Calculated results with some random noise added

| Compound | System | Theory | Acceptor ionization energy (-/0) [eV] |
|---|---|---|---|
| monoclinic HfO$_2$ | O vacancy next to Al replacing Hf | approximate HSE06 hybrid DFT | 4.38 |